| formula | method | remark | result |
|---|---|---|---|
| amorphous (Ga$_2$O$_3$)$_{0.626}$(SrO)$_{0.374}$ | ML-HSE06 | a learned potential made the glass | predicted gap with tail states 4.24 eV |
| amorphous Sb77Mg23 oxynitride with 29% N | ML-r²SCAN | a learned potential made the glass | predicted gap with tail states 2.06 eV |
| amorphous As40Ge60 | ML-HSE06 | a learned potential made the glass | predicted gap without tail states 1.56 eV |
| amorphous (SiO$_2$)$_{0.782}$(Ta$_2$O$_5$)$_{0.117}$(SrO)$_{0.101}$ | ML-r²SCAN | a learned potential made the glass | predicted gap with tail states 3.97 eV |
| amorphous (SiO$_2$)$_{0.83}$(Al$_2$O$_3$)$_{0.17}$ | ML-r²SCAN | a learned potential made the glass | predicted gap with tail states 4.84 eV |
| amorphous Ga$_{12}$Ge$_{22}$S$_{66}$ | ML-r2SCAN+D3 | a learned potential made the glass | predicted gap without tail states 2.18 eV |
| amorphous (Al$_2$O$_3$)$_{0.367}$(SiO$_2$)$_{0.561}$(Sc$_2$O$_3$)$_{0.072}$ | ML-HSE06 | a learned potential made the glass | predicted gap with tail states 5.60 eV |
| amorphous (La$_2$O$_3$)$_{0.305}$(Y$_2$O$_3$)$_{0.258}$(SiO$_2$)$_{0.438}$ | ML-r²SCAN | a learned potential made the glass | predicted gap with tail states 4.33 eV |